Properties predicted by machine learning for possibly hypothetical materials

[ML-HSE06+SOC] In0.5Al0.5As0.9375P0.0625/GaAs heterojunction (substrate: InP(001)) (remark: this method failed a lab check): VBM of In0.5Al0.5As0.9375P0.0625 relative to GaAs = -0.5 eV
[ML-HSE06+SOC] Al0.8125Ga0.1875P/Al0.625Ga0.375P heterojunction (substrate: GaAs(001)) (remark: this method failed a lab check): VBM of Al0.8125Ga0.1875P relative to Al0.625Ga0.375P = -0.1 eV
[ML-HSE06+SOC] InAs/In0.4375Ga0.5625As0.5Sb0.5 heterojunction (substrate: GaSb(001)) (remark: this method failed a lab check): VBM of InAs relative to In0.4375Ga0.5625As0.5Sb0.5 = -0.3 eV
[ML-HSE06+SOC] Hg0.6875Zn0.3125S0.0625Te0.9375/Hg0.375Cd0.625Te on MgS0.0625Se0.9375(001) (remark: this method failed a lab check): VBM of Hg0.6875Zn0.3125S0.0625Te0.9375 relative to Hg0.375Cd0.625Te = 0.0 eV
[ML-HSE06+SOC] Al0.0625Ga0.9375Sb/In0.4375Al0.5625P0.4375Sb0.5625 heterojunction (substrate: AlSb(001)) (remark: this method failed a lab check): VBM of Al0.0625Ga0.9375Sb relative to In0.4375Al0.5625P0.4375Sb0.5625 = 0.5 eV
[ML-HSE06+SOC] In0.25Ga0.75As/Al0.125Ga0.875As0.9375P0.0625 heterojunction (substrate: AlP0.5625Sb0.4375(001)) (remark: this method failed a lab check): VBM of In0.25Ga0.75As relative to Al0.125Ga0.875As0.9375P0.0625 = 0.0 eV
[ML-HSE06+SOC] In0.125Ga0.875P/GaAs heterojunction (substrate: GaP(110)) (remark: this method failed a lab check): VBM of In0.125Ga0.875P relative to GaAs = -0.7 eV
[ML-HSE06+SOC] GaAs/Al0.1875Ga0.8125As heterojunction (substrate: In0.625Ga0.375As(110)) (remark: this method failed a lab check): VBM of GaAs relative to Al0.1875Ga0.8125As = 0.1 eV